# Surrogate-model predictions for materials that may not exist (not calculations)

At the ML-r²SCAN+rVV10 with HSE06 band edges level, NaCl(100) contacted by CrO2(110) (remark: this method failed a lab check) shows an electron barrier of 4.80 eV.

At the ML-r²SCAN+rVV10 with HSE06 band edges level, SrTiO3(110) contacted by Ni3B(010), lattice match 2 (remark: this method failed a lab check) shows an electron barrier of 0.24 eV.